# Approximate values from a learned model (not first-principles results)

With ML-HSE06, we obtain for the K_Ba defect in orthorhombic BaGa4O7 (Pmn21, no. 31) (remark: further charges may be stable) a transition level above valence band (0/-1) of 0.8 eV.
With ML-r2SCAN with HSE06 band edges, we obtain for the N_O defect in monoclinic LiGaW2O8 (P2/c, no. 13) (remark: further charges may be stable) a transition level above valence band (0/-1) of 2.0 eV.
With ML-HSE06, we obtain for the V_Pa defect in trigonal BaPa2O6 (P-31m, no. 162) (remark: further charges may be stable) a transition level above valence band (0/-1) of 1.9 eV.
With ML-r2SCAN with HSE06 band edges, we obtain for the V_Zn defect in monoclinic Cu16Hg7ZnGe8S32 (Cm, no. 8) (remark: further charges may be stable) a transition level above valence band (0/-1) of 0.0 eV.
With ML-DD-RSH-CAM, we obtain for the Te_Ho defect in rhombohedral HoBiTe3 (R3m, no. 160) (remark: further charges may be stable; 4f levels left out) a transition level above valence band (0/-1) of 0.6 eV.
Calculations on the V_S defect in tetragonal Cd5SeS4 (I-4m2, no. 119) with ML-DD-RSH-CAM (remark: further charges may be stable) yield a transition level above valence band (0/-1) of 2.7 eV.
Calculations on N on Te's site in BiSiTe3 (P-31m) with ML-r2SCAN+rVV10 with HSE06 band edges (remark: further charges may be stable) yield a transition level above valence band (0/-1) of 0.0 eV.
With ML-HSE06, we obtain for the Cl_O defect in double perovskite Sr2NiUO6 (remark: further charges may be stable) a transition level above valence band (0/-1) of 3.3 eV.
With ML-r2SCAN with HSE06 band edges, we obtain for the V_Sc defect in monoclinic YScTe2Se2 (P21, no. 4) (remark: further charges may be stable) a transition level above valence band (0/-1) of 0.1 eV.
Calculations on the Nb_Mo defect in hexagonal MoSeS (P-6m2, no. 187) with ML-r2SCAN+rVV10 with HSE06 band edges (remark: further charges may be stable) yield a transition level above valence band (0/-1) of 0.1 eV.
With ML-HSE06, we obtain for the Li_Hg defect in orthorhombic HgZnSe2 (Pna21, no. 33) (remark: further charges may be stable) a transition level above valence band (0/-1) of 0.0 eV.
Calculations on F on Se's site in Rb2Se3 (Cmc21) with ML-DD-RSH-CAM (remark: further charges may be stable) yield a transition level above valence band (0/-1) of 1.3 eV.
Calculations on S on N's site in Mg(SCN)2 (C2/c) with ML-r2SCAN with HSE06 band edges (remark: further charges may be stable) yield a transition level above valence band (0/-1) of 2.8 eV.
With ML-r2SCAN with HSE06 band edges, we obtain for As on Zn's site in ZnSiAs2 (I-42d) (remark: further charges may be stable) a transition level above valence band (0/-1) of 1.3 eV.
With ML-r2SCAN with HSE06 band edges, we obtain for N on O's site in AlGeO3 (P-31m) (remark: further charges may be stable) a transition level above valence band (0/-1) of 2.5 eV.
With ML-HSE06, we obtain for the H_i defect in α-ZrW2O8 (remark: further charges may be stable) a transition level above valence band (0/-1) of 4.6 eV.
With ML-r2SCAN with HSE06 band edges, we obtain for Al on Be's site in MgBeSn2P4 (I-4) (remark: further charges may be stable) a transition level above valence band (0/-1) of 2.0 eV.
Calculations on the V_Zn defect in orthorhombic Zn4Si3GeN8 (Pna21, no. 33) with ML-HSE06 (remark: further charges may be stable) yield a transition level above valence band (0/-1) of 1.0 eV.
Calculations on the Al_Sn defect in monoclinic KSnPS4 (P21/c, no. 14) with ML-r2SCAN with HSE06 band edges (remark: further charges may be stable) yield a transition level above valence band (0/-1) of 1.7 eV.
With ML-HSE06, we obtain for the N_Ge defect in rhombohedral MgGeO3 (R-3, no. 148) (remark: further charges may be stable) a transition level above valence band (0/-1) of 3.5 eV.
With ML-HSE06, we obtain for the Mn_W defect in orthorhombic Sr3WN4 (Pmn21, no. 31) (remark: further charges may be stable) a transition level above valence band (0/-1) of 1.5 eV.
Calculations on the Mg_Sc defect in monoclinic Sc2SiO5 (P21/c, no. 14) with ML-HSE06 (remark: further charges may be stable) yield a transition level above valence band (0/-1) of 0.8 eV.
With ML-r2SCAN+rVV10 with HSE06 band edges, we obtain for the Ba_Ga defect in monoclinic Ga2Te3 (Cc, no. 9) (remark: further charges may be stable) a transition level above valence band (0/-1) of 0.2 eV.
Calculations on the Li_Ge defect in orthorhombic Li2GeO3 (Cmc21, no. 36) with ML-HSE06 (remark: further charges may be stable) yield a transition level above valence band (0/-1) of 3.0 eV.